Estimated by a model fitted to DFT

Within surrogate r²SCAN+rVV10, Rb2S (111) [Fm-3m] covered by V3Sb (110) [Pm-3n] (remark: this method failed a lab check: work of separation) is found to have an interface separation energy of 0.9 J m⁻².
CaF2 (111) [Fm-3m] covered by ScVO4 (100) [I41/amd] was studied in surrogate r²SCAN+rVV10, where its interface separation energy equals 0.8 J m⁻².
Within surrogate r²SCAN+rVV10, CuAu (110) [P4/mmm] covered by W (111) [Pm-3n] is found to have an interface separation energy of 4.2 J m⁻².
Ti (10-11) [P63/mmc] covered by Ti2GaC (0001) [P63/mmc] was studied in surrogate r²SCAN+rVV10, where its interface separation energy equals 4.4 J m⁻².
Within surrogate r²SCAN+rVV10, Pm-3m TbHg(100) on R-3m BaGeF6(10-10) (remark: this method failed a lab check: work of separation) is found to have an interface separation energy of 2.8 J m⁻².
LiRhO2 (0001) [R-3m] covered by ThGe (100) [Fm-3m] was studied in surrogate r²SCAN+rVV10 (remark: this method failed a lab check: work of separation), where its interface separation energy equals 0.6 J m⁻².
P21/m ZrS3(001) on Fm-3m ZrO2(110) was studied in surrogate r²SCAN+rVV10, where its interface separation energy equals 0.6 J m⁻².
Ti3Al (0001) [P63/mmc] covered by Sn (101) [I41/amd] was studied in surrogate r²SCAN+rVV10, where its interface separation energy equals 2.8 J m⁻².
RbHoSe2 (0001) [R-3m] covered by InN (0001)A [P63mc] was studied in surrogate r²SCAN+rVV10, where its interface separation energy equals 0.4 J m⁻².
NaYS2 (0001) [R-3m] covered by Lu (10-10) [P63/mmc] was studied in surrogate r²SCAN+rVV10 (remark: this method failed a lab check: work of separation), where its interface separation energy equals 0.8 J m⁻².
Within surrogate r²SCAN+rVV10, AuSn (0001) [P63/mmc] covered by NiMnSb (111) [F-43m] is found to have an interface separation energy of 3 J m⁻².
Within surrogate r²SCAN+rVV10, I-42d CuBSe2(101) on R-3c LaAlO3(01-12) is found to have an interface separation energy of 1.3 J m⁻².
InF3 (10-14) [R-3c] covered by Cr2O3 (01-12) [R-3c] was studied in surrogate r²SCAN+rVV10, where its interface separation energy equals 1.6 J m⁻².
Within surrogate r²SCAN+rVV10, Pm-3m YPt3(100) on I-42d ZnSnAs2(110) (remark: this method failed a lab check: work of separation) is found to have an interface separation energy of 2.7 J m⁻².
Within surrogate r²SCAN+rVV10, Li(110) on ZrO2(100) (polar orthorhombic hafnia structure) (remark: this method failed a lab check: a work of adhesion's change between two substrates) is found to have a work of interfacial separation per unit area of 1.6 J m⁻².
BaSnF6 (11-20) [R-3] covered by Na (100) [Im-3m] was studied in surrogate r²SCAN+rVV10 (remark: this method failed a lab check: work of separation), where its interface separation energy equals 1.4 J m⁻².
R-3m PtTe(0001) on R-3m PtCoO2(01-12) was studied in surrogate r²SCAN+rVV10, where its interface separation energy equals 0.9 J m⁻².
Within surrogate r²SCAN+rVV10, V (110) on a diamond-type C (111) substrate (remark: this method failed its lab check) is found to have a work of interfacial separation per unit area of 3.4 J m⁻².
Within surrogate r²SCAN+rVV10, Y2BiO2 (001) [I4/mmm] covered by ZrTe3 (001) [P21/m] is found to have an interface separation energy of 2.2 J m⁻².
Within surrogate r²SCAN+rVV10, ZrO2 (101) [P42/nmc] covered by Ni3S2 (21-31) [R32] (remark: this method failed a lab check: work of separation) is found to have an interface separation energy of 0.4 J m⁻².
Within surrogate r²SCAN+rVV10, I-42d AgAlSe2(101) on F-43m InP(110) is found to have an interface separation energy of 0.6 J m⁻².